Crystal  Method  Remark  Result
AlAs0.8125P0.1875/GaAs0.25P0.75 on Ge(110)  ML-HSE06+SOC  this method failed a lab check  band offset VBM(AlAs0.8125P0.1875) − VBM(GaAs0.25P0.75) -0.4 eV
GaP/InxAl1−xAs (x = 0.5) interface, (001) orientation, at the in-plane lattice constant of In0.25Al0.75As  ML-HSE06+SOC  this method failed a lab check  band offset VBM(GaP) − VBM(In0.5Al0.5As) 0.1 eV
GaAs/AlxGa1−xP (x = 0.5) interface, (001) orientation, at the in-plane lattice constant of GaP  ML-HSE06+SOC  this method failed a lab check  band offset VBM(GaAs) − VBM(Al0.5Ga0.5P) 1.0 eV
AlAs1−xSbx (x = 0.625)/AlAs interface, (110) orientation, at the in-plane lattice constant of InP  ML-HSE06+SOC  this method failed a lab check  band offset VBM(AlAs0.375Sb0.625) − VBM(AlAs) 0.6 eV